Machine-learning estimates, not calculations

SrCuAs(11-20)/SrIn2P2(0001) was studied in surrogate r²SCAN+rVV10, where its W_sep equals 1.69 J/m2.
Within surrogate r²SCAN+rVV10, PdAs2(100)/ZrIr3(100) is found to have a W_sep of 3.32 J/m2.
I-42d CuGaSe2(110) on I-42d MgSiAs2(110) was studied in surrogate r²SCAN+rVV10, where its W_sep equals 0.72 J/m2.
BaF2(111)/InAs(110) was studied in surrogate r²SCAN+rVV10, where its W_sep equals 0.29 J/m2.
Within surrogate r²SCAN+rVV10, Cr(110) on Ti-ended Ti2SnC(0001) (211 MAX structure) (remark: this method has passed no lab check, and failed one on pairs that react) is found to have a W_sep of 4.47 J/m2.
HfRu(100)/CaPtO3(011) was studied in surrogate r²SCAN+rVV10 (remark: this method failed a lab check: work of separation), where its W_sep equals 6.36 J/m2.
Within surrogate r²SCAN+rVV10, Ba3SnO(110)/ZrRu(110) is found to have a W_sep of 1.93 J/m2.
P6/mmm LaCu2(0001) on P-6m2 WN(0001) was studied in surrogate r²SCAN+rVV10, where its W_sep equals 4.71 J/m2.
Ta5B6(111)/SrSe(100) was studied in surrogate r²SCAN+rVV10 (remark: this method failed a lab check: work of separation), where its W_sep equals 1.28 J/m2.
PrN(100)/SnO2(100) was studied in surrogate r²SCAN+rVV10, where its W_sep equals 1.19 J/m2.
P4/mmm PdHg(101) on R-3 MgTiO3(10-14) was studied in surrogate r²SCAN+rVV10 (remark: this method failed a lab check: work of separation), where its W_sep equals 0.67 J/m2.
Within surrogate r²SCAN+rVV10, hexagonal GaN(0001)A/Zr2N2S(0001) is found to have a W_sep of 3.02 J/m2.
ZrGe(010)/TiO2(101) (P4_2/mnm) was studied in surrogate r²SCAN+rVV10 (remark: this method failed a lab check: work of separation), where its W_sep equals 1.81 J/m2.
Within surrogate r²SCAN+rVV10, F-43m CuI(110) on R-3m RbLuSe2(10-14) is found to have a W_sep of 0.38 J/m2.
Within surrogate r²SCAN+rVV10, Pm-3m HoTl(110) on P42/mnm CrO2(110) is found to have a W_sep of 3.55 J/m2.
LaZn5(10-10)/HoN(100) was studied in surrogate r²SCAN+rVV10 (remark: this method failed a lab check: work of separation), where its W_sep equals 1.67 J/m2.
Within surrogate r²SCAN+rVV10, AgMg(110) on top of B-terminated Mo2B(001) (remark: this method has passed no lab check, and failed one on pairs that react) is found to have a W_sep of 2.67 J/m2.
PtTe(0001)/YAlO3(110) was studied in surrogate r²SCAN+rVV10 (remark: this method failed a lab check: work of separation), where its W_sep equals 0.46 J/m2.
Within surrogate r²SCAN+rVV10, Fe4N(111)/HgCdTe2(100) [zincblende (110)] (remark: this method failed a lab check: work of separation) is found to have a W_sep of 1.95 J/m2.
YB12(100)/LaBi(100) was studied in surrogate r²SCAN+rVV10, where its W_sep equals 1.56 J/m2.
Within surrogate r²SCAN+rVV10, HfB12(110)/BaZnF4(010) (remark: this method failed a lab check: work of separation) is found to have a W_sep of 1.3 J/m2.
Within surrogate r²SCAN+rVV10, Na(110)/Ni3P(100) is found to have a W_sep of 1.6 J/m2.
NaBr(110)/CuScS2(11-20) was studied in surrogate r²SCAN+rVV10, where its W_sep equals 0.51 J/m2.
Within surrogate r²SCAN+rVV10, ThSe(100)/CuInTe2(001) (remark: this method failed a lab check: work of separation) is found to have a W_sep of 1.25 J/m2.
NiB(010)/Ti3AlN(110) was studied in surrogate r²SCAN+rVV10, where its W_sep equals 4.24 J/m2.
WN(10-10)/Co2MnSi(110) was studied in surrogate r²SCAN+rVV10, where its W_sep equals 2.29 J/m2.
Within surrogate r²SCAN+rVV10, YB6(110)/Hf3AlN(001) is found to have a W_sep of 4.18 J/m2.
Within surrogate r²SCAN+rVV10, Ti3Se4(10-10)/Rh(111) is found to have a W_sep of 2.39 J/m2.
P4/nmm AgLaOS(102) on Pm-3m CsPbCl3(100) was studied in surrogate r²SCAN+rVV10, where its W_sep equals 0.75 J/m2.
Ag3PO4(100)/Li3TaO4(001) was studied in surrogate r²SCAN+rVV10, where its W_sep equals 1.18 J/m2.
Within surrogate r²SCAN+rVV10, Mo3Si(110)/RbErO2(10-14) (remark: this method failed a lab check: work of separation) is found to have a W_sep of 1.63 J/m2.
Within surrogate r²SCAN+rVV10, Tm(0001)/Pt2Si(101) is found to have a W_sep of 4.15 J/m2.